Zr₃V₂N₅ in Fmmm, no. 69 / ML-r²SCAN / bulk elastic modulus 244 GPa
Sm₃SnIrWO₁₁ in P2/c, no. 13 / ML-r²SCAN / bulk elastic modulus 181 GPa
HfIr₃/InGaAs₂(001) contact / ML-r²SCAN with HSE06 band edges (remark: this method failed a lab check) / Ec − EF at the interface -0.03 eV
a-Si₀.₈Al₀.₂O₁.₆₃N₀.₁₈/GaN insulator-semiconductor interface / ML-r²SCAN with hybrid band edges (remark: a learned potential made the glass; this method failed a lab check) / conduction-band offset ΔEc (barrier for electrons) 3.79 eV
AlGaAs (Al fraction 0.875)/ZnSTe (Te fraction 0.5), (110) orientation, at the in-plane lattice constant of GaAs₀.₅₅P₀.₄₅ / ML-HSE06 + spin-orbit coupling (remark: this method failed a lab check) / conduction band offset of ZnS₀.₅Te₀.₅ with respect to Al₀.₈₇₅Ga₀.₁₂₅As 0.30 eV
a-As₉P₃₉Al₄₆Se₆ / ML-r²SCAN+rVV10 (remark: a learned potential made the glass) / mass density 3.73 g cm⁻³
a-Ge₃₃Al₃₇Sb₆Se₂₄ / ML-r²SCAN+rVV10 (remark: a learned potential made the glass) / elastic modulus 70 GPa
CsScS2 in R3m / ML-r²SCAN / heat of formation -1.96 eV/atom